Machine-learning estimates, not calculations

{"compound": "scandium monotelluride (10-10) (P6_3/mmc)/CaAgAs (10-10) (P-62m) interface", "method": "ML-r2SCAN+rVV10", "remark": "this method failed a lab check: work of separation", "work of separation W_sep [J/m^2]": 1.24}
{"compound": "scandium trialuminide (100) (Pm-3m)/strontium cyanamide (01-12) (R-3m) interface", "method": "ML-r2SCAN+rVV10", "remark": "this method failed a lab check: work of separation", "work of separation W_sep [J/m^2]": 0.92}
{"compound": "strontium (001) bonded to orthorhombic perovskite-type sodium tantalate (010)", "method": "ML-r2SCAN+rVV10", "remark": "this method failed a lab check: a work of adhesion's change between two substrates", "work of separation W_sep [J/m^2]": 0.96}
{"compound": "barium carbonate (001) (Pnma)/SrCaSn (100) (Pnma) interface", "method": "ML-r2SCAN+rVV10", "work of separation W_sep [J/m^2]": 1.02}
{"compound": "Ba(110) on LaScO3(010) (orthorhombic perovskite structure)", "method": "ML-r2SCAN+rVV10", "remark": "this method failed a lab check: a work of adhesion's change between two substrates", "work of separation W_sep [J/m^2]": 1.27}
{"compound": "tantalum diantimonide (001) (C2/m)/Ti5Se4 (110) (I4/m) interface", "method": "ML-r2SCAN+rVV10", "work of separation W_sep [J/m^2]": 1.75}
{"compound": "HoTl (100) (Pm-3m)/RbTbSe2 (10-14) (R-3m) interface", "method": "ML-r2SCAN+rVV10", "remark": "this method failed a lab check: work of separation", "work of separation W_sep [J/m^2]": 1.2}
{"compound": "Pm-3m NdHg(100) on I4/m Ti5Se4(110)", "method": "ML-r2SCAN+rVV10", "work of separation W_sep [J/m^2]": 1.7}
{"compound": "ditungsten boride (001) (I4/mcm)/iron (110) (Im-3m) interface", "method": "ML-r2SCAN+rVV10", "work of separation W_sep [J/m^2]": 5.72}
{"compound": "chromium (110) bonded to WSi-ended W5Si3-type pentatungsten trisilicide (110)", "method": "ML-r2SCAN+rVV10", "remark": "this method has passed no lab check, and failed one on pairs that react", "work of separation W_sep [J/m^2]": 4.61}
{"compound": "gold (111) (Fm-3m)/SrPd5 (0001) (P6/mmm) interface", "method": "ML-r2SCAN+rVV10", "work of separation W_sep [J/m^2]": 2.85}
{"compound": "I-42d MgSiAs2(101) on F-43m CuI(100)", "method": "ML-r2SCAN+rVV10", "work of separation W_sep [J/m^2]": 0.67}
{"compound": "Hf3AlN (010) (Cmcm)/LaCuO3 (11-20) (R-3c) interface", "method": "ML-r2SCAN+rVV10", "work of separation W_sep [J/m^2]": 6.54}
{"compound": "iron (110) (Im-3m)/rubidium selenide (110) (Fm-3m) interface", "method": "ML-r2SCAN+rVV10", "remark": "this method failed a lab check: work of separation", "work of separation W_sep [J/m^2]": 0.91}
{"compound": "calcium oxide (100) (Fm-3m)/praseodymium oxyselenide (0001) (P-3m1) interface", "method": "ML-r2SCAN+rVV10", "work of separation W_sep [J/m^2]": 0.9}
{"compound": "Nb3Te (100) (Pm-3n)/lanthanum stannate (100) (Fd-3m) interface", "method": "ML-r2SCAN+rVV10", "remark": "this method failed a lab check: work of separation", "work of separation W_sep [J/m^2]": 3.45}